{"formula": "C20H22N2O10Te2Zn", "sg": "C2/m", "xc": "ML-HSE06", "estimated energy gap [eV]": 3.46}
{"formula": "spinel MnSc2S4", "xc": "ML-HSE06", "estimated energy gap [eV]": 2.34}
{"formula": "Bi2ZnSiO6", "sg": "P2", "xc": "ML-G0W0 with spin-orbit coupling", "estimated energy gap [eV]": 4.20}
{"formula": "ordered ZnSe0.5S0.5", "sg": "P2", "xc": "ML-DD-r2SCANH with spin-orbit coupling", "estimated energy gap [eV]": 3.20}
{"formula": "C6H16ZnO8", "sg": "P2_1/c", "xc": "ML-HSE06", "estimated energy gap [eV]": 6.81}
{"formula": "Mg6Zn4As3P2I5", "sg": "Cc", "xc": "ML-HSE06", "estimated energy gap [eV]": 2.52}
{"formula": "Fe2ZrO5", "sg": "C2/c", "xc": "ML-HSE06", "estimated energy gap [eV]": 3.56}
{"formula": "YAl2N3", "sg": "C2/m", "xc": "an ML model of an optimally tuned hybrid", "estimated energy gap [eV]": 3.22}
{"formula": "SrCa2CuNi3Ag2F18", "sg": "P1", "xc": "ML-HSE06", "estimated energy gap [eV]": 1.96}
{"formula": "HfCoS", "sg": "P-6m2", "xc": "ML-HSE06", "estimated energy gap [eV]": 0.00}
{"formula": "K2W3O8F4", "sg": "C2", "xc": "ML-HSE06", "estimated energy gap [eV]": 4.26}
{"formula": "ZnAu2O2", "sg": "I4/mmm", "xc": "ML-HSE06", "estimated energy gap [eV]": 0.30}